Estimated by a model fitted to DFT

Q: What does estimated r²SCAN+rVV10 give for hexagonal Ru(10-10)/MAX-phase V2GaC(0001)?
A: The interface separation energy is 6.01 J m-2.

Q: What does estimated r²SCAN+rVV10 give for 413 MAX phase AlTi4N3(0001)/tetragonal Nb3B2(100)?
A: The interface separation energy is 4.87 J m-2.

Task: estimate the estimated r²SCAN+rVV10 result for fcc Ac(111)/hexagonal MoTe2(0001) (remark: this method failed a lab check: work of separation).
Answer: interface separation energy 1.11 J m-2

Task: estimate the estimated r²SCAN+rVV10 result for α-V2C(010)/tetragonal Li2CN2(101) (remark: this method failed a lab check: work of separation).
Answer: interface separation energy 1.48 J m-2

Q: What does estimated r²SCAN+rVV10 give for orthorhombic BaPd(010)/cubic Laves phase PrPt2(110)?
A: The interface separation energy is 1.82 J m-2.

Task: estimate the estimated r²SCAN+rVV10 result for orthorhombic Cu2SnTe3(101)/enargite-type Cu3PSe4(010) (remark: this method failed a lab check: work of separation).
Answer: interface separation energy 0.59 J m-2

Q: What does estimated r²SCAN+rVV10 give for trigonal Ho2O2Se(0001)/monoclinic BiO2(111)?
A: The interface separation energy is 1.77 J m-2.

Task: estimate the estimated r²SCAN+rVV10 result for Fd-3m Co3O4(110) on F-43m YPtSb(110).
Answer: interface separation energy 2.56 J m-2

Task: estimate the estimated r²SCAN+rVV10 result for fcc Pd(100)/β-Mo2N(001).
Answer: interface separation energy 3.79 J m-2

Task: estimate the estimated r²SCAN+rVV10 result for tetragonal AgLaOS(001)/hexagonal CuScO2(11-20).
Answer: interface separation energy 1.21 J m-2

Q: What does estimated r²SCAN+rVV10 give for I-42d ZnSnAs2(110) on Pm-3m SrZrO3(110)?
A: The interface separation energy is 1.18 J m-2.

Q: What does estimated r²SCAN+rVV10 give for trigonal NiTe2(0001)/cubic Ag2O(110) (remark: this method failed a lab check: work of separation)?
A: The interface separation energy is 0.96 J m-2.

Q: What does estimated r²SCAN+rVV10 give for hexagonal Zr(0001)/rutile IrO2(101)?
A: The interface separation energy is 6.47 J m-2.

Task: estimate the estimated r²SCAN+rVV10 result for Pb(001) on a S-terminated 211 MAX-structured Ti2SC(0001) substrate (remark: this method has passed no lab check, and failed one on pairs that react).
Answer: work of interfacial separation per unit area 0.95 J m-2

Q: What does estimated r²SCAN+rVV10 give for W(110) on a FeB-structured TiSi(210) substrate (remark: this method has passed no lab check, and failed one on pairs that react)?
A: The work of interfacial separation per unit area is 4.19 J m-2.

Task: estimate the estimated r²SCAN+rVV10 result for F-43m TiNiSn(110) on P3m1 CuScS2(11-20).
Answer: interface separation energy 1.69 J m-2

Q: What does estimated r²SCAN+rVV10 give for cubic LaMg(100)/rhombohedral Ba3Nb2O8(01-12) (remark: this method failed a lab check: work of separation)?
A: The interface separation energy is 0.96 J m-2.

Q: What does estimated r²SCAN+rVV10 give for Pm-3m NdCd(110) on P42/mnm SnO2(100) (remark: this method failed a lab check: work of separation)?
A: The interface separation energy is 3.53 J m-2.

Q: What does estimated r²SCAN+rVV10 give for tetragonal TaMoN(001)/bcc Ta(110)?
A: The interface separation energy is 2.94 J m-2.

Q: What does estimated r²SCAN+rVV10 give for cubic AcH2(111)/β-Ta2N(0001)?
A: The interface separation energy is 2.5 J m-2.

Task: estimate the estimated r²SCAN+rVV10 result for Mg(0001) on a fluorite-structured CeO2(111) substrate (remark: this method failed a lab check: a work of adhesion's change between two substrates).
Answer: work of interfacial separation per unit area 1.69 J m-2

Q: What does estimated r²SCAN+rVV10 give for antifluorite Be2C(111)/cubic Ge(111)?
A: The interface separation energy is 0.95 J m-2.

Q: What does estimated r²SCAN+rVV10 give for cubic TmAu(111)/ε-GaSe(0001) (remark: this method failed a lab check: work of separation)?
A: The interface separation energy is 1.09 J m-2.

Q: What does estimated r²SCAN+rVV10 give for tetragonal HfSiS(001)/trigonal MgAl2C2(0001) (remark: this method failed a lab check: work of separation)?
A: The interface separation energy is 0.56 J m-2.

Q: What does estimated r²SCAN+rVV10 give for cubic Ir(100)/cubic LiZn(100)?
A: The interface separation energy is 4.17 J m-2.

Task: estimate the estimated r²SCAN+rVV10 result for orthorhombic Nb3B4(001)/cubic LaMg2(111).
Answer: interface separation energy 2.78 J m-2

Q: What does estimated r²SCAN+rVV10 give for α2-Ti3Al(0001)/bcc Na(111)?
A: The interface separation energy is 1.26 J m-2.

Task: estimate the estimated r²SCAN+rVV10 result for hexagonal YB2(10-11)/tetragonal Ba4Sb2O(001) (remark: this method failed a lab check: work of separation).
Answer: interface separation energy 1.03 J m-2

Q: What does estimated r²SCAN+rVV10 give for rhombohedral LaCuO3(11-20)/cubic Sc3InN(110)?
A: The interface separation energy is 5.1 J m-2.

Task: estimate the estimated r²SCAN+rVV10 result for delafossite PtCoO2(01-12)/zircon-type GdVO4(100) (remark: this method failed a lab check: work of separation).
Answer: interface separation energy 1.27 J m-2

Task: estimate the estimated r²SCAN+rVV10 result for I-42d CdSnP2(110) on R-3m KTbS2(0001).
Answer: interface separation energy 0.26 J m-2

Q: What does estimated r²SCAN+rVV10 give for rhombohedral RbNdO2(0001)/cubic ZnS(111)A?
A: The interface separation energy is 0.53 J m-2.